Machine-learning estimates for materials that may not exist:

ML-DFT (r2SCAN) predicts that hafnium in rhodium at 400 K has a grain boundary segregation free energy of -0.4 eV. ML-r2SCAN+rVV10 with HSE06 band edges gives the PtSi(011) [Pnma]/ZrO<sub>2</sub>(110) [Fm-3m] interface (remark: this method failed a lab check) an electron Schottky barrier of 1.0 eV.